# Learned estimates of DFT results for real and hypothetical materials (not calculations)

## Bi₂MoO₄(TeO₃)₂ (C2/c), temp. 300 K
ML-r²SCAN+rVV10 results
lattice thermal conductivity at a grain size of 100 nm: 1.55 W/m-K

## ordered Hg₀.₅Cd₀.₅S (I-42d), temp. 300 K
ML-r²SCAN+rVV10 results
lattice thermal conductivity at a grain size of 100 nm: 0.64 W/m-K

## LuBiO₃ (C2/c), temp. 300 K
ML-DFT (r2SCAN) results
lattice thermal conductivity at a grain size of 100 nm: 1.64 W/m-K

## BaYGa₃O₇ (Cmm2), temp. 300 K
ML-DFT (r2SCAN) results
lattice thermal conductivity at a grain size of 100 nm: 1.51 W/m-K

## TlHoTe₂ (R-3m), temp. 300 K
ML-r²SCAN+rVV10 results
lattice thermal conductivity at a grain size of 100 nm: 0.99 W/m-K

## CsInW₂O₈ (C2/c), temp. 300 K
ML-DFT (r2SCAN) results
lattice thermal conductivity at a grain size of 100 nm: 1.70 W/m-K

## Sr₂EuBi₂ (R-3), temp. 300 K
ML-r²SCAN+rVV10 results
lattice thermal conductivity at a grain size of 100 nm: 0.88 W/m-K

## La₂Cu(SeO₄)₂(TeO₃)₂ (P-1), temp. 300 K
ML-DFT (r2SCAN) results
lattice thermal conductivity at a grain size of 100 nm: 1.32 W/m-K

## KNaPo (Pnma), at 300 K
ML-r²SCAN+rVV10 results
lattice thermal conductivity at a grain size of 100 nm: 0.90 W/m-K

## MgAl2Se4 (R-3m), at 300 K
ML-DFT (r2SCAN) results
lattice thermal conductivity at a grain size of 100 nm: 6.5 W/m-K

## Gd₂Mo₃O₁₂ (C2/c), temp. 300 K
ML-DFT (r2SCAN) results
lattice thermal conductivity at a grain size of 100 nm: 1.08 W/m-K

## Sb₂OSe₂ (R3m), temp. 300 K
ML-r²SCAN+rVV10 results
lattice thermal conductivity at a grain size of 100 nm: 1.18 W/m-K